Machine-learning estimates, not calculations

InSbS3(001) on ZnPdF6(01-12) by ML-predicted r²SCAN+rVV10 → work of separation 0.3 J/m²
Tc(0001) on TiO2(101) (I41/amd) by ML-predicted r²SCAN+rVV10 (remark: this method failed a lab check: work of separation) → work of separation 1.5 J/m²
Ta(110) on Sc3InN(110) by ML-predicted r²SCAN+rVV10 → work of separation 2.4 J/m²
Pt5Se4(001) on BaHI(001) by ML-predicted r²SCAN+rVV10 (remark: this method failed a lab check: work of separation) → work of separation 0.3 J/m²